Surrogate-model predictions

1. CoSi2(110)–Al3Sc(111) interface: ML-r2SCAN+rVV10 (remark: this method has passed no lab check, and failed one on pairs that react) ideal work of separation (W_sep) 2.78 J/m²